Approximate values from a learned model for real and hypothetical materials (not first-principles results):

[ML-r²SCAN+rVV10 with HSE06 band edges] Ir(110)/1L-h-BN contact (remark: this method failed a lab check): ΦBn = 2.4 eV
[ML-r²SCAN+rVV10 with HSE06 band edges] monolayer WS2 on Ag(111) (remark: this method failed a lab check): ΦBn = 0.4 eV
[ML-r²SCAN+rVV10 with HSE06 band edges] Mg(101̄0)/1L-HfSe₂ contact (remark: this method failed a lab check): ΦBn = 0.2 eV
[ML-r²SCAN+rVV10 with HSE06 band edges] Ca₂N/1L-antimonene contact (remark: this method failed a lab check): ΦBn = 0.6 eV
[ML-r²SCAN+rVV10 with HSE06 band edges] ZrSiSe/1L-BiOCl contact (remark: this method failed a lab check): ΦBn = 0.2 eV
[ML-r²SCAN+rVV10 with HSE06 band edges] Os(0001)/1L-ZrSe₂ contact (remark: this method failed a lab check): ΦBn = 0.4 eV
[ML-r²SCAN+rVV10 with HSE06 band edges] Pd(110)/1L-MoTe₂ contact (remark: this method failed a lab check): ΦBn = 0.9 eV
[ML-r²SCAN+rVV10 with HSE06 band edges] HfSiS/1L-MoTe₂ contact (remark: this method failed a lab check): ΦBn = 1.0 eV
[ML-r²SCAN+rVV10 with HSE06 band edges] Os(0001)/1L-MoSi₂N₄ contact (remark: this method failed a lab check): ΦBn = 1.0 eV
[ML-r²SCAN+rVV10 with HSE06 band edges] NbN(100)/1L-GaTe contact (remark: this method failed a lab check): ΦBn = 0.3 eV
[ML-r²SCAN+rVV10 with HSE06 band edges] Ag(111)/1L-SnSe contact (remark: this method failed a lab check): ΦBn = 0.7 eV
[ML-r²SCAN+rVV10 with HSE06 band edges] monolayer GaTe on Ti(10-10) (remark: this method failed a lab check): ΦBn = 1.2 eV
[ML-r²SCAN+rVV10 with HSE06 band edges] Al(100)/1L-Bi₂Se₃ contact (remark: this method failed a lab check): ΦBn = -0.8 eV
[ML-r²SCAN+rVV10 with HSE06 band edges] monolayer SnO on graphite (remark: this method failed a lab check): ΦBn = 2.4 eV
[ML-r²SCAN+rVV10 with HSE06 band edges] Pd(100)/1L-GaS contact (remark: this method failed a lab check): ΦBn = 1.1 eV
[ML-r²SCAN+rVV10 with HSE06 band edges] monolayer SnO on Ni(100) (remark: this method failed a lab check): ΦBn = 1.9 eV
[ML-r²SCAN+rVV10 with HSE06 band edges] monolayer antimonene on AuIn2(111) (remark: this method failed a lab check): ΦBn = 0.7 eV
[ML-r²SCAN+rVV10 with HSE06 band edges] 1T-TaS₂/1L-WSe₂ contact (remark: this method failed a lab check): ΦBn = 1.5 eV
[ML-r²SCAN+rVV10 with HSE06 band edges] Sn(100)/1L-SnSe₂ contact (remark: this method failed a lab check): ΦBn = 0.1 eV
[ML-r²SCAN+rVV10 with HSE06 band edges] monolayer ZrSe2 on ZrSiTe (remark: this method failed a lab check): ΦBn = 0.3 eV
[ML-r²SCAN+rVV10 with HSE06 band edges] monolayer HfSe2 on Os(0001) (remark: this method failed a lab check): ΦBn = 0.3 eV
[ML-r²SCAN+rVV10 with HSE06 band edges] RhTe₂/1L-SnO contact (remark: this method failed a lab check): ΦBn = 2.2 eV
[ML-r²SCAN+rVV10 with HSE06 band edges] Pb(110)/1L-MoSSe (S side down) contact (remark: this method failed a lab check): ΦBn = 0.2 eV
[ML-r²SCAN+rVV10 with HSE06 band edges] Au(111)/1L-Bi₂Te₃ contact (remark: this method failed a lab check): ΦBn = -0.6 eV